ML-r2SCAN+rVV10 with HSE06 band edges gives rhombohedral TlErS₂ (0001) on monoclinic Ta₂O₅ (111) (remark: 4f levels left out) a valence-band offset (film minus the substrate) of 3.73 eV.
ML-r2SCAN meta-GGA predicts that tetragonal Ta₂ClO₄F(100) surface [P4/n, No. 85] has a surface formation energy of 0.38 J/m².
ML-r2SCAN meta-GGA gives monoclinic SrRu₂Te₅ [C2/c, No. 15] an E_f of -0.58 eV/atom.
ML-r2SCAN meta-GGA predicts that amorphous Ge39S53Te8 (remark: a learned potential made the glass) has an εs of 10.6.
ML-r2SCAN meta-GGA predicts that a-SiO₂/(In,Sr)Ox/a-HfO₂ (interlayer with In:Sr = 50:50 and 10.9×10¹⁴ cations cm⁻²) (remark: a learned potential made the glass; this method failed a lab check; the HfO2 is largely crystalline) has a shift in threshold voltage of -0.776 V.
ML-HSE06 hybrid DFT predicts that rhombohedral Na₂AgLuF₆ [R3, No. 146] has a predicted energy gap of 4.92 eV.
ML-r2SCAN+rVV10 gives amorphous ZnO-SiO₂ (molar ratio 65:35) (remark: a learned potential made the glass) a Young's modulus (Y) of 80 GPa.
ML-r2SCAN meta-GGA gives cubic Sc₃Ga₅O₁₂ [Ia-3d, No. 230] (remark: without LO-TO splitting) an ω_max(Γ) of 780 cm^-1.
ML-r2SCAN meta-GGA predicts that monoclinic KMoTeO₆ [P2/m, No. 10] has an effective mass of a hole (m*h) of 4.5 m0.
ML-DD-r2SCANH with spin-orbit coupling gives tetragonal Ca₂MgPN [P4/mmm, No. 123] a predicted energy gap of 0.94 eV.
ML-r2SCAN meta-GGA gives the (Nb_Mg + Mg_Nb) defect complex in cubic Nb₆Mg₂₃Sb [Fm-3m, No. 225] (charge: 0) an E_f (close antisite pair) of 1.35 eV.
ML-HSE06 hybrid DFT gives La incorporated on the Sr sublattice (La_Sr) in monoclinic SrSiN₂ [P2₁/c, No. 14] (remark: further charges may be stable) a charge-state transition level (+/0) referenced to the VBM of 3.45 eV.
ML-HSE06 hybrid DFT gives amorphous SiO₂-Y₂O₃-Al₂O₃ (molar ratio 68.4:21.1:10.5) (remark: a learned potential made the glass) a predicted Eg including tail states of 5.75 eV.
ML-r2SCAN meta-GGA gives monoclinic Be₄Si₂₉B₄C₃₄ [P2/c, No. 13] an αV/3 at room temperature of 2.6 10⁻⁶/K.
ML-HSE06 hybrid DFT gives triclinic Sr₃CdSiSe₃O₁₂ [P-1, No. 2] a predicted energy gap of 5.45 eV.
ML-r2SCAN meta-GGA predicts that SbW on amorphous ZrO2 with 7 O/nm² between them (remark: a learned potential made the glass) has an unrelaxed Wad of 1.91 J/m².